## Sm2MgPdO6 (space group P2_1/c)
ML-r2SCAN results
static k value: 16.4

## Sc5Al5Se12S4 (space group Immm)
ML-r²SCAN+rVV10 and PBEsol+U results
static k value: 14.4

## trivanadium pentoxide (space group C2/c)
ML-PBEsol+U results
static k value: 23.6

## O3P4H3 (space group Cmc21)
ML-HSEsol results
static k value: 4.83